Surrogate-model predictions

{"compound": "m-zirconia", "system": "La atom occupying a Zr lattice site complexed with an interstitial N atom", "method": "estimated HSE", "pair binding energy (La_{Zr} (q = -1) + N_{i} (q = +2) -> (La_{Zr}-N_{i}) (q = +1), positive if bound) [eV]": 0.79}